Rough figures, taken from calculations and perturbed at random.

For the C-Hf pair (C_N–Hf_Si) in β-trisilicon tetranitride, the E_bind (isolated defects minus complex) for neutral defects at the approximate hybrid DFT (HSE06) level of theory is -0.3 eV.
This section concerns the Be-Be pair (Be_Al–Be_Al) in 2H-aluminium nitride, whose E_bind (isolated defects minus complex) for neutral defects in approximate hybrid DFT (HSE06) is 0.4 eV.
If you need the E_bind (isolated defects minus complex) for neutral defects for the F-Si pair (F_O–Si_La) in hexagonal lanthanum(III) oxide (remark: a level of F_O(0) may be missing), approximate hybrid DFT (HSE06) gives 0.83 eV.
The E_bind (isolated defects minus complex) for neutral defects that approximate hybrid DFT (HSE06) assigns to Ga on Sn's site next to In on Sn's site in rutile SnO2 (P42/mnm) (remark: the host may rearrange around Ga_Sn–In_Sn(0)) is 0.92 eV.
The approximate hybrid DFT (HSE06) prediction for the E_bind (isolated defects minus complex) for neutral defects of the Mg-Mg pair (Mg_Ti–Mg_Ti) in tetragonal strontium titanium oxide (remark: sensitive to the host's soft mode; the perfect host can distort, which the reference lacks; the host may rearrange around Mg_Ti–Mg_Ti(0); the host may rearrange around Mg_Ti(0)) is about -0.3 eV.
Density functional theory with approximate hybrid DFT (HSE06) puts the E_bind (isolated defects minus complex) for neutral defects for the F-Sc pair (F_N–Sc_Ga) in wurtzite gallium mononitride (P63mc, No. 186) at 0.83 eV.
The E_bind (isolated defects minus complex) for neutral defects that approximate hybrid DFT (HSE06) assigns to the C-F pair (C_O–F_O) in monoclinic zirconium oxide (P21/c, No. 14) is about 2.08 eV.
Based on approximate hybrid DFT (HSE06), the E_bind (isolated defects minus complex) for neutral defects for the Hf-Sc pair (Hf_Al–Sc_Al) in wurtzite aluminium nitride is estimated at about 0.35 eV.
In approximate hybrid DFT (HSE06), the E_bind (isolated defects minus complex) for neutral defects associated with the H-O pair (H_i–O_i) in bixbyite indium sesquioxide (Ia-3, No. 206) is about 0.8 eV.
The approximate hybrid DFT (HSE06) functional places the E_bind (isolated defects minus complex) for neutral defects for the Bi-P pair (Bi_Si–P_Si) in elemental silicon-I at about 0.4 eV.
